ML-DFT (r2SCAN) predicts that Ir5Zn (space group Cmmm, no. 65) has a hydrostatic bulk modulus of 311 GPa. ML-DFT (r2SCAN) predicts that In3AuMg3Ge2 (space group P-62m, no. 189) has a hydrostatic bulk modulus of 62 GPa. ML-DFT (r2SCAN) gives U6As2Te3S (space group C2/m) a hydrostatic bulk modulus of 66 GPa. ML-DFT (r2SCAN) gives Cu2RhNiLa (space group P4/nmm, no. 129) a hydrostatic bulk modulus of 123 GPa. ML-DFT (r2SCAN) gives Ir3PtSi3 (space group R-3, no. 148) a hydrostatic bulk modulus of 239 GPa. ML-DFT (r2SCAN) gives Fe4LaEu (space group Immm, no. 71) a hydrostatic bulk modulus of 61 GPa. ML-DFT (r2SCAN) predicts that Co8Zr3Y (space group R3m, no. 160) has a hydrostatic bulk modulus of 151 GPa. ML-DFT (r2SCAN) predicts that IrSn3 (space group Pm-3m, no. 221) has a hydrostatic bulk modulus of 104 GPa. ML-r2SCAN+rVV10 predicts that Si10H9BrO3 (space group P-1, no. 2) has a hydrostatic bulk modulus of 12 GPa. ML-DFT (r2SCAN) predicts that Al7Ni2Ca3 (space group R-3m, no. 166) has a hydrostatic bulk modulus of 76 GPa. ML-DFT (r2SCAN) predicts that Zn2BS3 (space group Cmc2_1, no. 36) has a hydrostatic bulk modulus of 85 GPa. ML-DFT (r2SCAN) gives Ir2Gd9La3O24 (space group R-3m, no. 166) a hydrostatic bulk modulus of 141 GPa.